Surrogate-model predictions

tetragonal MoO<sub>2</sub>(101) grown on rhombohedral Sb<sub>2</sub>Te<sub>3</sub>(0001)
functional: ML-estimated r2SCAN+rVV10
remark: this method failed a lab check: work of separation
W<sub>sep</sub>: 0.61 J m-2

delafossite PtCoO<sub>2</sub>(11-20) grown on tetragonal FePd(001)
functional: ML-estimated r2SCAN+rVV10
W<sub>sep</sub>: 3.92 J m-2

Pnma GdGaO3(001) on P21/c Sr2B2O5(001)
functional: ML-estimated r2SCAN+rVV10
W<sub>sep</sub>: 1.77 J m-2

cubic BN(110) grown on B1 KI(100)
functional: ML-estimated r2SCAN+rVV10
W<sub>sep</sub>: 0.31 J m-2

ZrSi2-type HfGe<sub>2</sub>(010) grown on orthorhombic HfSi(110)
functional: ML-estimated r2SCAN+rVV10
W<sub>sep</sub>: 2.59 J m-2

B2 VTc(110) grown on pyrite-type PdAs<sub>2</sub>(110)
functional: ML-estimated r2SCAN+rVV10
W<sub>sep</sub>: 3.46 J m-2

tetragonal BaSrTi<sub>2</sub>O<sub>6</sub>(100) [perovskite (110)] grown on orthorhombic Sr<sub>2</sub>Nb<sub>2</sub>O<sub>7</sub>(010)
functional: ML-estimated r2SCAN+rVV10
W<sub>sep</sub>: 0.95 J m-2

Fm-3m HoTe(100) on Fm-3m Ni(111)
functional: ML-estimated r2SCAN+rVV10
W<sub>sep</sub>: 2.31 J m-2

anti-Ruddlesden-Popper Ca<sub>4</sub>P<sub>2</sub>O(001) grown on tetragonal CuGaS<sub>2</sub>(110)
functional: ML-estimated r2SCAN+rVV10
W<sub>sep</sub>: 0.83 J m-2

Im-3m Cr(110) on Fm-3m Cs2ZrCl6(110)
functional: ML-estimated r2SCAN+rVV10
remark: this method failed a lab check: work of separation
W<sub>sep</sub>: 0.76 J m-2

I41/amd Sn(110) on I-42d CuGaSe2(101)
functional: ML-estimated r2SCAN+rVV10
remark: this method failed a lab check: work of separation
W<sub>sep</sub>: 0.68 J m-2

monoclinic Pt<sub>3</sub>Si(10-1) grown on hexagonal V<sub>2</sub>AlC(0001)
functional: ML-estimated r2SCAN+rVV10
W<sub>sep</sub>: 4.6 J m-2

orthorhombic Cr<sub>3</sub>C<sub>2</sub>(001) grown on bcc Cs(100)
functional: ML-estimated r2SCAN+rVV10
W<sub>sep</sub>: 0.76 J m-2

tetragonal Ta<sub>2</sub>B(101) grown on tetragonal Y<sub>2</sub>BiO<sub>2</sub>(101)
functional: ML-estimated r2SCAN+rVV10
W<sub>sep</sub>: 2.24 J m-2

tetragonal PdHg(110) grown on hexagonal YCu<sub>5</sub>(11-21)
functional: ML-estimated r2SCAN+rVV10
W<sub>sep</sub>: 2.6 J m-2

fcc Pd(110) grown on cubic GaAs(111)A
functional: ML-estimated r2SCAN+rVV10
remark: this method failed a lab check: work of separation
W<sub>sep</sub>: 3.06 J m-2